# Learned estimates of DFT results

We ran ML-r²SCAN+rVV10 with HSE06 band edges on Fd-3m ZnGa2O4(100) on a C2/c Rb2PaF7(20-1) substrate and found that its band offset VBM(ZnGa2O4) − VBM(Rb2PaF7) is 1.9 eV.

We ran ML-r²SCAN+rVV10 with HSE06 band edges on P-3m1 AgScSe2(0001) on P-421m BaS3(100), fit 2 and found that its band offset VBM(AgScSe2) − VBM(BaS3) is 1.3 eV.

When Pnma Ca3AsN(100) on a P-4m2 InGaSb2(100) [zincblende (110)] substrate, coincidence cell 3 is calculated with ML-r²SCAN+rVV10 with HSE06 band edges, the band offset VBM(Ca3AsN) − VBM(InGaSb2) is -0.3 eV.

When Fm-3m Na2Te(110) on a Fm-3m PbS(100) substrate is calculated with ML-r²SCAN+rVV10 with HSE06 band edges, the band offset VBM(Na2Te) − VBM(PbS) is -0.8 eV.

We ran ML-r²SCAN+rVV10 with HSE06 band edges on Fd-3m C(111) on a Fm-3m CaTe(100) substrate and found that its band offset VBM(C) − VBM(CaTe) is -0.3 eV.

We ran ML-r²SCAN+rVV10 with HSE06 band edges on Fm-3m Li2O(111) on a P42/nmc HfO2(001) substrate and found that its band offset VBM(Li2O) − VBM(HfO2) is 2.5 eV.

We ran ML-r²SCAN+rVV10 with HSE06 band edges on P4/nmm LaOF(100) on a P21/m Zn3Mo2O9(10-2) substrate and found that its band offset VBM(LaOF) − VBM(Zn3Mo2O9) is 0.3 eV.

When P-3m1 TiS2(0001) on a Pbca HfO2(010) substrate is calculated with ML-r²SCAN+rVV10 with HSE06 band edges, the band offset VBM(TiS2) − VBM(HfO2) is 2.2 eV.

We ran ML-r²SCAN+rVV10 with HSE06 band edges on P212121 KAs(001) on an I4/mmm Ca4As2O(001) substrate and found that its band offset VBM(KAs) − VBM(Ca4As2O) is 0.4 eV.

We ran ML-r²SCAN+rVV10 with HSE06 band edges on Pnma Sb2S3(100) on a P-4m2 AlInAs2(112) [zincblende (110)] substrate and found that its band offset VBM(Sb2S3) − VBM(AlInAs2) is -1.0 eV.

When F-43m InP(100) on a Fm-3m RbF(100) substrate is calculated with ML-r²SCAN+rVV10 with HSE06 band edges, the band offset VBM(InP) − VBM(RbF) is 4.7 eV.

When Pm-3m Sr3BiN(100) on an I41/a SrMoO4(001) substrate is calculated with ML-r²SCAN+rVV10 with HSE06 band edges, the band offset VBM(Sr3BiN) − VBM(SrMoO4) is 4.7 eV.

When Im-3 IrP3(100) on Fd-3m La2Hf2O7(110) is calculated with ML-r²SCAN+rVV10 with HSE06 band edges, the band offset VBM(IrP3) − VBM(La2Hf2O7) is 3.5 eV.

When I4/mmm BaO2(001) on a Pm-3m BaSnO3(100) substrate, coincidence cell 2 is calculated with ML-r²SCAN+rVV10 with HSE06 band edges, the band offset VBM(BaO2) − VBM(BaSnO3) is 0.8 eV.

We ran ML-r²SCAN+rVV10 with HSE06 band edges on Fm-3m Li2S(111) on a Fm-3m CsH(110) substrate, coincidence cell 2 and found that its band offset VBM(Li2S) − VBM(CsH) is -0.5 eV.

We ran ML-r²SCAN+rVV10 with HSE06 band edges on P63mc BeO(10-10) on Pa-3 SrN2O6(110) and found that its band offset VBM(BeO) − VBM(SrN2O6) is 1.2 eV.

We ran ML-r²SCAN+rVV10 with HSE06 band edges on P4/nmm LaOF(001) on R-3m RbLaO2(10-14) and found that its band offset VBM(LaOF) − VBM(RbLaO2) is -0.5 eV.

When Cm InGa3N4(010) [wurtzite (11-20)] on I-42d CuInSe2(110) is calculated with ML-r²SCAN+rVV10 with HSE06 band edges, the band offset VBM(InGa3N4) − VBM(CuInSe2) is -0.9 eV.

When R-3m RbSmSe2(10-14) on a P3221 SiO2(10-10) substrate is calculated with ML-r²SCAN+rVV10 with HSE06 band edges (remark: 4f levels left out), the band offset VBM(RbSmSe2) − VBM(SiO2) is 3.3 eV.

When F-43m NbRuSb(110) on a Fm-3m Li2S(110) substrate is calculated with ML-r²SCAN+rVV10 with HSE06 band edges, the band offset VBM(NbRuSb) − VBM(Li2S) is 2.7 eV.

When P4/nmm CaHBr(001) on Fm-3m SrS(100) is calculated with ML-r²SCAN+rVV10 with HSE06 band edges, the band offset VBM(CaHBr) − VBM(SrS) is -2.1 eV.

When P21/m ZrS3(001) on an I-42d AgAlTe2(110) substrate is calculated with ML-r²SCAN+rVV10 with HSE06 band edges, the band offset VBM(ZrS3) − VBM(AgAlTe2) is -1.2 eV.

We ran ML-r²SCAN+rVV10 with HSE06 band edges on Pn-3m SiC2N4(110) on a P3121 BiPO4(10-10) substrate and found that its band offset VBM(SiC2N4) − VBM(BiPO4) is 1.0 eV.

We ran ML-r²SCAN+rVV10 with HSE06 band edges on C2/c GdNbO4(010) on a P41212 SiO2(001) substrate, coincidence cell 2 (remark: 4f levels left out) and found that its band offset VBM(GdNbO4) − VBM(SiO2) is 0.4 eV.

We ran ML-r²SCAN+rVV10 with HSE06 band edges on R-3m Sr3V2O8(0001) on Pm-3m Ca3BiN(100) and found that its band offset VBM(Sr3V2O8) − VBM(Ca3BiN) is -4.9 eV.

We ran ML-r²SCAN+rVV10 with HSE06 band edges on F-43m GaSb(110) on a F-43m LiAlGe(110) substrate and found that its band offset VBM(GaSb) − VBM(LiAlGe) is -0.3 eV.

We ran ML-r²SCAN+rVV10 with HSE06 band edges on Pnma Ba3GeO(010) on an I-42d AgAlS2(101) substrate and found that its band offset VBM(Ba3GeO) − VBM(AgAlS2) is 2.5 eV.

We ran ML-r²SCAN+rVV10 with HSE06 band edges on P63mc AlN(10-10) on a Pnma LaAsTe(100) substrate and found that its band offset VBM(AlN) − VBM(LaAsTe) is -3.0 eV.

When R-3c AlF3(01-12) on a P42/mnm TiO2(110) substrate is calculated with ML-r²SCAN+rVV10 with HSE06 band edges, the band offset VBM(AlF3) − VBM(TiO2) is -3.4 eV.

We ran ML-r²SCAN+rVV10 with HSE06 band edges on Pna21 ZnSiN2(100) on an I-42d CuInSe2(101) substrate and found that its band offset VBM(ZnSiN2) − VBM(CuInSe2) is -1.5 eV.

We ran ML-r²SCAN+rVV10 with HSE06 band edges on Fm-3m BaO(100) on Cmc21 Ge2ON2(110) and found that its band offset VBM(BaO) − VBM(Ge2ON2) is 0.8 eV.

When P41212 SiO2(001) on a P63/mmc BaAgSb(10-12) substrate is calculated with ML-r²SCAN+rVV10 with HSE06 band edges, the band offset VBM(SiO2) − VBM(BaAgSb) is -5.1 eV.